These calculated values have been blurred a little, so none is exact

approximate HSE06 run on wurtzite BeO (P63mc), vacancy of O next to interstitial H (remark: the atom fills the vacancy) finished: transition level above valence band (+3/+1) = 1.75 eV
approximate HSE06 run on HfZrO₄ (Pc), oxygen monovacancy next to an aluminum substitutional on hafnium, chemically ordered alloy finished: transition level above valence band (+1/0) = 3.74 eV
approximate HSE06 run on monoclinic HfO₂ (P2₁/c), interstitial copper atom next to a silicon substitutional on hafnium finished: transition level above valence band (0/-1) = 4.81 eV
approximate HSE06 run on zincblende GaAs (F-43m), silicon substitutional on gallium next to a copper substitutional on gallium (remark: at or just beyond a band edge in HSE06) finished: transition level above valence band (+1/0) = -0.38 eV
approximate HSE06 run on monoclinic ZrO2 (P21/c), Mg on Zr's site next to Si on Zr's site (remark: the host may rearrange around Mg_Zr–Si_Zr(0)) finished: transition level above valence band (0/-2) = 1.29 eV
approximate HSE06 run on 4H-SiC, interstitial hydrogen atom next to a scandium substitutional on silicon (remark: at or just beyond a band edge in HSE06) finished: transition level above valence band (+1/0) = -0.04 eV
approximate HSE06 run on wurtzite AlN (P6₃mc), aluminum monovacancy next to a zirconium substitutional on aluminum (remark: at or just beyond a band edge in HSE06) finished: transition level above valence band (-2/-3) = 6.19 eV
approximate HSE06 run on hexagonal GaN, tin substitutional on gallium next to a fluorine substitutional on nitrogen finished: transition level above valence band (+3/+1) = 1.2 eV
approximate HSE06 run on cubic Y₂O₃ (Ia-3), oxygen monovacancy next to a nitrogen substitutional on oxygen finished: transition level above valence band (+1/0) = 3.52 eV
approximate HSE06 run on alpha-quartz GeO₂, silicon substitutional on germanium next to an aluminum substitutional on germanium finished: transition level above valence band (0/-1) = 1.45 eV
approximate HSE06 run on alpha-quartz SiO2 (P3221), Hf on Si's site next to N on O's site finished: transition level above valence band (+1/0) = 1.74 eV
approximate HSE06 run on wurtzite ZnO (P6₃mc), zinc monovacancy next to a silicon substitutional on zinc finished: transition level above valence band (+1/0) = 0.57 eV
approximate HSE06 run on 2H-MoS₂ (P6₃/mmc), rhenium substitutional on molybdenum next to a chlorine substitutional on sulfur finished: transition level above valence band (+1/0) = 0.16 eV
approximate HSE06 run on MgO (Fm-3m), Al on Mg's site next to a vacancy of O (remark: at or just beyond a band edge in HSE06) finished: transition level above valence band (+1/0) = 7.05 eV
approximate HSE06 run on hexagonal La₂O₃ (P-3m1), germanium substitutional on lanthanum next to a fluorine substitutional on oxygen finished: transition level above valence band (+2/0) = 3.72 eV
approximate HSE06 run on HfSiO4 (I41/amd), La on Hf's site next to Si on Hf's site (remark: the host may rearrange around La_Hf–Si_Hf(+1)) finished: transition level above valence band (+1/0) = 0.75 eV